Formula  Symmetry  Theory  Drude plasma energy ħΩ_p [eV]
orthorhombic CaTaAl2Sn3  #25  ML-r2SCAN+rVV10  3.84